| formula | symmetry | functional | 589 nm birefringence |
|---|---|---|---|
| Ba2YLi5S6 | C2/m, #12 | ML-r²SCAN shifted to the HSE06 gap | 0.040 |
| SnTeAs2Se7 | P-1, #2 | ML-r²SCAN+rVV10 shifted to the HSE06 gap | 0.89 |